Estimates, from a fitted model

# ML-estimated atomic volume [Å³]; ML-estimated room-temperature thermal conductivity [W/(m K)]; ML-estimated enthalpy of formation [eV/atom]; ML-estimated linear thermal expansion coefficient [ppm/K]; ML-estimated Debye temperature [K]
IrS = 15.4 32 -0.36 6.1 280
SrIrAs3 = 21 4.7 -0.74 11.5 260
Ba2MnSb4H6O16 (#14) = 11.8 1.9 -1.78 13.7 340
KNiI3 = 34 0.76 -0.84 30.5 130
ZnCoH4O2F5 = 9.7 1.8 -1.82 16.7 410
La4FeSb2Te10 = 31 0.69 -1.10 14.9 180
AgCF3HfO3 = 12.8 1.1 -2.42 14.9 250
CaNiAgF6 = 13.5 1.6 -2.51 15.5 290
KCsS = 36 0.9 -1.32 32.0 160
Cu3PrBi2 = 21 16 -0.35 16.6 210
SrCd3Te4O12 = 16.0 1.1 -1.50 13.9 260
Ta4AlIr3 = 16.0 13 -0.61 6.6 280
CeB12 = 8.2 45 -0.37 5.4 970
Sb2P3F18 = 15.8 1.0 -2.54 27.7 180
Nd2AlFeO6 = 11.3 4.4 -3.21 9.1 530
Sr4MnIr2O10 = 12.8 2.1 -2.25 11.2 350
TbCSF2 = 15.9 2.0 -2.46 15.7 300
Co2P3H14C4S0.15N2O11.85 (C2/c) = 9.2 2.0 -1.11 19.5 400
La3GaZnSe7 = 26 0.8 -1.72 11.6 230
Tl2RbCuF6 = 17.0 0.9 -2.14 22.7 200
BaH8Si5NCl3O = 17.3 1.3 -0.77 23.5 240
LaDy2O2 = 21 12 -2.50 12.3 250
Rb4CoWC8N8Br3 = 22 1.4 -0.31 24.5 180
LiLuO8Te2 = 12.0 3.4 -1.93 10.2 390
Rb2Ce7 = 47 6.5 0.05 21.5 110
Nd4Te3N2 = 27 2.1 -1.72 10.5 210
LaMnGa3 = 19.4 11 -0.51 14.6 310
Rb2Ga6Ni3S13 = 22 2.2 -0.93 13.9 260
Sr4Ir3O10 = 13.1 2.9 -2.03 10.9 340
Ta6AsH6BrO3 = 12.3 5.0 -0.95 12.4 280
TlPtCl3 (#62) = 26 0.79 -0.79 26.8 130
TaNbO5 = 14.9 3.0 -2.93 -1.4 390